Surrogate-model predictions

According to ML-predicted r2SCAN+rVV10, Fm-3m Cu(110) on I4/mmm Ba2HfS4(110) (remark: this method failed a lab check: work of separation) has a work of separation of 1.27 J/m².
According to ML-predicted r2SCAN+rVV10, P6/mmm NbB₂ (112̄0) covered by Im3̄m Ta (110) has a work of separation of 5.01 J/m².
According to ML-predicted r2SCAN+rVV10, P6₃/mmc CuScO₂ (112̄2) covered by I4̄ Cu₂ZnSnSe₄ (100) has a work of separation of 1.35 J/m².
At the ML-predicted r2SCAN+rVV10 level, I4̄2d ZnGeAs₂ (110) covered by Pm3̄m MgAu (110) (remark: this method failed a lab check: work of separation) shows a work of separation of 1.32 J/m².
At the ML-predicted r2SCAN+rVV10 level, Fm3̄m TaN (100) covered by I4₁/amd Sn (101) shows a work of separation of 1.5 J/m².
At the ML-predicted r2SCAN+rVV10 level, P-43m Cu3VS4(110) on C2/m SrBi2O4(100) shows a work of separation of 0.54 J/m².
At the ML-predicted r2SCAN+rVV10 level, Fm3̄m SnTe (110) covered by P2₁2₁2₁ KAs (001) shows a work of separation of 0.55 J/m².
At the ML-predicted r2SCAN+rVV10 level, P4mm BaTiO₃ (100) covered by P3̄m1 HfTe₂ (0001) (remark: this method failed a lab check: work of separation) shows a work of separation of 0.43 J/m².
At the ML-predicted r2SCAN+rVV10 level, R3̄m LiPb (101̄1) covered by Fm3̄m Yb (111) shows a work of separation of 1.67 J/m².
At the ML-predicted r2SCAN+rVV10 level, Pm3̄m Ca₃SnO (110) covered by P2/c ScNbO₄ (010) shows a work of separation of 1.02 J/m².
According to ML-predicted r2SCAN+rVV10, Fm3̄m Rb₂O (111) covered by P6/mmm VB₂ (101̄1) (remark: this method failed a lab check: work of separation) has a work of separation of 0.63 J/m².
According to ML-predicted r2SCAN+rVV10, Fm3̄m Pd (111) covered by Fddd TiGe₂ (010) has a work of separation of 3.56 J/m².
According to ML-predicted r2SCAN+rVV10, Pnma PbCl₂ (100) covered by Fm3̄m Ni (111) (remark: this method failed a lab check: work of separation) has a work of separation of 0.99 J/m².
According to ML-predicted r2SCAN+rVV10, Cmc21 Bi2SiO5(110) on Pnma LaRhO3(100) has a work of separation of 1.49 J/m².
According to ML-predicted r2SCAN+rVV10, P3̄m1 SrMg₂As₂ (0001) covered by P3̄m1 Ni₂In₃ (011̄1) (remark: this method failed a lab check: work of separation) has a work of separation of 1.05 J/m².
At the ML-predicted r2SCAN+rVV10 level, Ca (111) deposited on B-terminated Mo₂B (001) (remark: this method has passed no lab check, and failed one on pairs that react) shows a work of separation of 2.41 J/m².
According to ML-predicted r2SCAN+rVV10, Pmmn TaNi₃ (010) covered by Fd3̄m Ti₂C (110) has a work of separation of 4.45 J/m².
According to ML-predicted r2SCAN+rVV10, Pm3̄m LiTl (111) covered by P3̄m1 Sc₂C (0001) has a work of separation of 1.96 J/m².
At the ML-predicted r2SCAN+rVV10 level, Cc Cu₂SiSe₃ (010) covered by P4₂/mnm RuO₂ (100) (remark: this method failed a lab check: work of separation) shows a work of separation of 1.3 J/m².
According to ML-predicted r2SCAN+rVV10, P3̄m1 Pr₂O₃ (0001) covered by P6₃/mcm Ta₅N₆ (0001) (remark: this method failed a lab check: work of separation) has a work of separation of 1.83 J/m².
According to ML-predicted r2SCAN+rVV10, Pnnm InS(100) on P21/c Ca3WO6(10-1) has a work of separation of 0.61 J/m².
According to ML-predicted r2SCAN+rVV10, Fm3̄m Na₂Te (110) covered by P2/c ScNbO₄ (110) has a work of separation of 0.7 J/m².
According to ML-predicted r2SCAN+rVV10, R3̄m Y₂C (0001) covered by Fm3̄m Pt (110) has a work of separation of 4.63 J/m².
According to ML-predicted r2SCAN+rVV10, Fm3̄m PbF₂ (111) covered by P6₃/mmc Os (0001) (remark: this method failed a lab check: work of separation) has a work of separation of 0.93 J/m².